Q: What does ML-r²SCAN give for a Lu5Si3/silicon(111) stack, with Li segregation?
A: The interfacial energy per unit area (γ_int) is 0.57 J/m2.

Q: What does ML-r²SCAN give for a single scandium impurity atom in Mn (I-43m, cubic)?
A: The enthalpy of solution from the pure element is -0.26 eV.

Task: estimate the ML-r2SCAN+rVV10 with HSE06 band edges result for the interface between CuAu(101) and vanadium pentoxide (001).
Answer: n-type Schottky barrier 0.52 eV

Q: What does ML-r2SCAN on a learned potential's paths give for lead diffusing interstitially in O6 Pb2 Se1 Sn1 (I4mm, tetragonal) (ion charge: 2, path: the easiest)?
A: The Em is 0.24 eV.

Q: What does ML-r2SCAN+U+rVV10 give for a (001) slab of As2 Cu3 O8 (P-1, triclinic)?
A: The E_vac − E_VBM is 7.38 eV.

Q: What does ML-HSE06 + SOC give for the interface of In0.8125Ga0.1875As0.4375P0.5625 with AlAs0.8125Sb0.1875 on a (001) InAs0.0625P0.9375 substrate (remark: this method failed a lab check)?
A: The valence band offset (In0.8125Ga0.1875As0.4375P0.5625 relative to AlAs0.8125Sb0.1875) is -0.03 eV.

Task: estimate the ML-HSE result for Cs1 O4 Tc1 (Imma, orthorhombic).
Answer: estimated band gap Eg 5.00 eV

Task: estimate the ML-HSE06 + SOC result for the interface of aluminum arsenide with AlAs0.5Sb0.5 on a (001) InP substrate (remark: this method failed a lab check).
Answer: conduction band offset (AlAs0.5Sb0.5 relative to AlAs) 0.30 eV